| Crystal | Functional | Remark | ε<sub>s</sub> |
|---|---|---|---|
| glassy Zr<sub>20.8</sub>Ta<sub>10.7</sub>O<sub>68.5</sub> | ML-r²SCAN | a learned potential made the glass | 22 |
| glassy Hf<sub>14.4</sub>Sc<sub>10.2</sub>Zr<sub>8.4</sub>Ti<sub>2.1</sub>O<sub>65</sub> | ML-r²SCAN | a learned potential made the glass | 21 |
| glassy B<sub>26.3</sub>Si<sub>6.7</sub>Ge<sub>3.1</sub>Li<sub>3.1</sub>O<sub>60.7</sub> | ML-r²SCAN | a learned potential made the glass | 4.1 |
| glassy GeTe<sub>3</sub>Se | ML-r²SCAN | a learned potential made the glass | 21 |
| glassy silicon-phosphorus-sulfur (34 at.% Si, 29 at.% P and 37 at.% S) | ML-r²SCAN | a learned potential made the glass | 6.9 |
| amorphous Ti47Ni33Hf15Nb5 oxide | ML-r²SCAN | a learned potential made the glass | 23 |
| amorphous Co56Na44 oxide | ML-r²SCAN | a learned potential made the glass | 10 |
| glassy Ge<sub>23.6</sub>Al<sub>9.9</sub>La<sub>1.8</sub>O<sub>64.7</sub> | ML-r²SCAN | a learned potential made the glass | 8 |